ML-r2SCAN+rVV10 predicts that Sn<sub>2</sub>BaCs<sub>2</sub>S<sub>4</sub> [C2/m] has a predicted least direct gap with spin-orbit coupling of 1.30 eV.